# Surrogate-model predictions for materials that may not exist

Crystal, Space group, Theory, ΔEf [eV/atom]
C20H20O4, P-1, ML-r²SCAN+rVV10, -0.18
C6H3O2NCl2, P-1, ML-PBEsol, -0.16
Li2CaRuO4, "P2/m, no. 10", ML-r²SCAN, -2.06
Nb2Pt3, "Immm, no. 71", ML-r²SCAN+rVV10, -0.70
Zr3TiCo2Ni6Sb8, "I4/mmm, no. 139", ML-PBEsol, -0.48
Y10Mg2Zn6In14Sn3, P4/mbm, ML-r²SCAN, -0.52
Pu3MgZn21Bi7Ir8, "Cmcm, no. 63", ML-r²SCAN, -0.29
K2NpHfO6, Fm-3m, ML-r²SCAN, -3.05
Te6MgPt2, "Immm, no. 71", ML-r²SCAN, -0.41
Rb5S3F, P4/ncc, ML-r²SCAN+rVV10, -1.52
In2Sb2Se3, "P2/c, no. 13", ML-r²SCAN, -0.43
RuAuO4N, "C2/c, no. 15", ML-r²SCAN+rVV10, -0.40